Estimates for ideal, clean interfaces

At the ML-predicted r2SCAN+rVV10 level, P63/mmc PtSn(10-10) on Fm-3m Co2FeAl(100) shows a work of separation of 2.9 J/m².

According to ML-predicted r2SCAN+rVV10, PtGe(011) [Pnma]/Ni(100) [Fm3̄m] has a work of separation of 3.03 J/m².

According to ML-predicted r2SCAN+rVV10, NdNbO₄(010) [C2/c]/ZrO₂(101) [P4₂/nmc] has a work of separation of 1.55 J/m².

According to ML-predicted r2SCAN+rVV10, Pa-3 CuS2(100) on Fm-3m Pt(111) has a work of separation of 1.97 J/m².